Machine-learning estimates, not calculations

Compound, Space group, System, Theory, Remark, Charge-state transition level (+4/+2) referenced to the VBM [eV]
polar orthorhombic hafnia, Pca21, defect pair of oxygen-site carbon and hafnium-site iron, ML-HSE06, shallow levels aren't counted, 2.64